# Predictions of a model fitted to DFT for known or invented materials (not simulated directly)

With ML-r²SCAN, we obtain for Al36Zn4Ni5 (I4/mmm) a ρ0λ along the best axis of 13.4 ×10⁻¹⁶ Ω m².

Calculations on NiZr2Se4 (#8) with ML-r2SCAN+rVV10 yield a ρ0λ along the best axis of 313 ×10⁻¹⁶ Ω m².

With ML-r²SCAN, we obtain for Ga24B3As2Ir12Pt5 (#187) a ρ0λ along the best axis of 13.9 ×10⁻¹⁶ Ω m².

With ML-r²SCAN, we obtain for LaY9Zn6Ag3Po (P1) a ρ0λ along the best axis of 23.4 ×10⁻¹⁶ Ω m².

With ML-r²SCAN, we obtain for Nb14TiSn (#123) a ρ0λ along the best axis of 7.6 ×10⁻¹⁶ Ω m².

With ML-r²SCAN, we obtain for Mg5InAu2 (#55) a ρ0λ along the best axis of 13.3 ×10⁻¹⁶ Ω m².

With ML-r²SCAN, we obtain for BaSrGa2Sn4 (#38) a ρ0λ along the best axis of 16.2 ×10⁻¹⁶ Ω m².

With ML-r²SCAN, we obtain for Sc2Ir9Zn (#123) a ρ0λ along the best axis of 7.4 ×10⁻¹⁶ Ω m².

Calculations on Ba2InFe8GePt4 (#8) with ML-r²SCAN yield a ρ0λ along the best axis of 16.2 ×10⁻¹⁶ Ω m².

With ML-r²SCAN, we obtain for Zr5Si3C (P-6m2) a ρ0λ along the best axis of 11.5 ×10⁻¹⁶ Ω m².

Calculations on La3Ir2Ga3 (#12) with ML-r²SCAN yield a ρ0λ along the best axis of 17.6 ×10⁻¹⁶ Ω m².

With ML-r²SCAN, we obtain for AgTi2 (#63) a ρ0λ along the best axis of 18.0 ×10⁻¹⁶ Ω m².

With ML-r²SCAN, we obtain for Ba4MnIn (#11) a ρ0λ along the best axis of 52.1 ×10⁻¹⁶ Ω m².

With ML-r²SCAN, we obtain for Pd7InBi2Sb2 (#12) a ρ0λ along the best axis of 13.1 ×10⁻¹⁶ Ω m².

Calculations on Nb12RuAl3 (Pmmm) with ML-r²SCAN yield a ρ0λ along the best axis of 13.8 ×10⁻¹⁶ Ω m².

Calculations on Sc4Mg3 (#139) with ML-r²SCAN yield a ρ0λ along the best axis of 16.8 ×10⁻¹⁶ Ω m².

Calculations on CaSc2Au4N (#47) with ML-r²SCAN yield a ρ0λ along the best axis of 12.7 ×10⁻¹⁶ Ω m².

With ML-r²SCAN, we obtain for HfWTa (#74) a ρ0λ along the best axis of 8.4 ×10⁻¹⁶ Ω m².

Calculations on Ho5Pd2Sb (#140) with ML-r²SCAN yield a ρ0λ along the best axis of 26.6 ×10⁻¹⁶ Ω m².

Calculations on Nb2Rh2Pd (#12) with ML-r²SCAN yield a ρ0λ along the best axis of 8.8 ×10⁻¹⁶ Ω m².

Calculations on Mo3Cr3Ga2 (#7) with ML-r²SCAN yield a ρ0λ along the best axis of 19.8 ×10⁻¹⁶ Ω m².

Calculations on Zr3Rh2Au3 (#189) with ML-r²SCAN yield a ρ0λ along the best axis of 13.6 ×10⁻¹⁶ Ω m².

With ML-r²SCAN, we obtain for ScCoGa3 (#62) a ρ0λ along the best axis of 12.1 ×10⁻¹⁶ Ω m².

Calculations on VFe2AlGa4 (#47) with ML-r²SCAN yield a ρ0λ along the best axis of 37.3 ×10⁻¹⁶ Ω m².